ZrSiPt$_2$ (P4/mmm, tetragonal), (2 2 1) slab by ML-DFT (r2SCAN) → surface formation energy 1.39 J/m²
Mn2Al2GeSi (Cmmm), (111) surface by ML-DFT (r2SCAN) → surface formation energy 1.29 J/m²
PrZn8Ti7F48 (R-3), (21-31) surface by ML-DFT (r2SCAN) → surface formation energy 0.40 J/m²
HfInSbS$_5$ (Pnma, orthorhombic), (0 2 1) slab by ML-DFT (r2SCAN) → surface formation energy 0.22 J/m²
magnesium orthovanadate (Mg$_3$V$_2$O$_8$) (R$\bar{3}$m, rhombohedral), (10$\bar{1}$1) slab by ML-DFT (r2SCAN) → surface formation energy 1.11 J/m²
Sn$_3$CuNi$_2$Zr$_3$ (P3m1, trigonal), (11$\bar{2}$0) slab by ML-DFT (r2SCAN) → surface formation energy 1.76 J/m²
MoCr$_{35}$N$_{18}$ (Cm, monoclinic), (1 1 0) slab by ML-DFT (r2SCAN) → surface formation energy 2.06 J/m²
LuLa$_4$ON$_4$ (C2/m, monoclinic), (1 3 1) slab by ML-r²SCAN+rVV10 → surface formation energy 0.99 J/m²
Pd$_3$Cu$_3$Fe$_4$EuO$_{16}$ (Im$\bar{3}$, cubic), (1 0 0) slab by ML-DFT (r2SCAN) → surface formation energy 1.45 J/m²
AlCo$_3$Mg$_2$S$_8$ (R$\bar{3}$m, rhombohedral), (11$\bar{2}$6) slab by ML-r²SCAN+rVV10 → surface formation energy 1.18 J/m²
Y3Mn6Sb5 (Pmmn), (001) surface by ML-DFT (r2SCAN) → surface formation energy 0.87 J/m²
PbPu$_3$Ba$_2$Rb$_2$K$_4$O$_{18}$ (P1, triclinic), (1 0 0) slab by ML-DFT (r2SCAN) → surface formation energy 0.42 J/m²